# A fitted model's guesses (not simulated directly)

Calculations on a P vacancy in Mg4GeSb2As5P in Cc with ML-DD-RSH-CAM (remark: further charges may be stable) yield a transition level above valence band (+1/0) of 0.64 eV.
With ML-hybrid DFT (HSE06), we obtain for Si substituting for Ga in Sr2GaGeN in P21/m (remark: further charges may be stable) a transition level above valence band (+1/0) of 0.46 eV.
With ML-hybrid DFT (HSE06), we obtain for interstitial Cs in Cs2MgHfS4 in Fddd (remark: further charges may be stable) a transition level above valence band (+1/0) of 3.65 eV.
With ML-DD-RSH-CAM, we obtain for the F self-interstitial in KSbF6 in Ia-3 (remark: further charges may be stable) a transition level above valence band (+1/0) of 3.90 eV.
Calculations on S on P's site in ZnP2 in P43212 with ML-hybrid DFT (HSE06) (remark: further charges may be stable) yield a transition level above valence band (+1/0) of 1.57 eV.
Calculations on Ni substituting for Ga in Ga5C3N in P63/mmc with ML-r2SCAN with HSE06 band edges (remark: further charges may be stable) yield a transition level above valence band (+1/0) of 0.43 eV.
Calculations on Cr on Te's site in RaCrTeO6 in P21212 with ML-r2SCAN+rVV10 with HSE06 band edges (remark: further charges may be stable) yield a transition level above valence band (+1/0) of 1.08 eV.
Calculations on N substituting for O in Y2(CO3)3 in I213 with ML-hybrid DFT (HSE06) (remark: further charges may be stable) yield a transition level above valence band (+1/0) of 2.49 eV.